ML-r2SCAN predicts that In$_{2}$Mg$_{3}$Sc$_{3}$ (Pmmm, orthorhombic) has a plasma frequency of 3.46 eV.
ML-r²SCAN, from the Fermi surface predicts that YPt4In4 (P63/mmc) has a mean plasma frequency of 5.00 eV.
ML-r2SCAN predicts that Y2Sc2Si2O (I4/mmm) has a plasma frequency of 2.35 eV.
ML-r2SCAN gives NiPdTiZn (I$\bar{4}$m2, tetragonal) a plasma frequency of 2.15 eV.